At the ML-r2SCAN+U level, MnNi3BiAs2O11 (space group P3m1) shows an elastic stiffness constant C11 of 251 GPa.
At the ML-r2SCAN+U level, NiSiTeO6 (space group P-31c) shows an elastic stiffness constant C11 of 380 GPa.
According to ML-r²SCAN, barium nickel tantalate (Ba3NiTa2O9) (space group P-3m1) has an elastic stiffness constant C11 of 278 GPa.
At the ML-r²SCAN level, Sm6Sr4O13 (space group Amm2) shows an elastic stiffness constant C11 of 192 GPa.